# Properties predicted by machine learning for known or invented materials

compound, functional, result
cubic MgO(100) on cubic PtP2(100), ML-r2SCAN+rVV10 with HSE06 band edges, VBO (MgO relative to PtP2) -0.72 eV
P42/mnm MnF2(110) on I41/amd Mg2NF(101), ML-r2SCAN+rVV10 with HSE06 band edges, VBO (MnF2 relative to Mg2NF) -1.11 eV
cubic CsPbBr3(110) on orthorhombic Sr2Si(100), ML-r2SCAN+rVV10 with HSE06 band edges, VBO (CsPbBr3 relative to Sr2Si) -0.84 eV
Fm-3m RbI(100) on F-43m BP(110), ML-r2SCAN+rVV10 with HSE06 band edges, VBO (RbI relative to BP) -0.61 eV
rhombohedral ZnSnF6(01-12) on trigonal CaSb2O6(10-12), ML-r2SCAN+rVV10 with HSE06 band edges, VBO (ZnSnF6 relative to CaSb2O6) -1.75 eV
cubic BaF2(110) on orthorhombic As2SO6(001), ML-r2SCAN+rVV10 with HSE06 band edges, VBO (BaF2 relative to As2SO6) -1.18 eV
"cubic GaSb(110) on orthorhombic Ag5SbS4(110), lattice match 2", ML-r2SCAN+rVV10 with HSE06 band edges, VBO (GaSb relative to Ag5SbS4) 1.10 eV
hexagonal CuI(10-10) on tetragonal AlInP2(100) [zincblende (110)], ML-r2SCAN+rVV10 with HSE06 band edges, VBO (CuI relative to AlInP2) 0.34 eV